Surrogate-model predictions

With ML-estimated HSE06, we obtain for Li on Hf's site next to Lu on Hf's site in polar orthorhombic HfO2 a binding energy evaluated at the host's own trapped hole's level of 0.88 eV.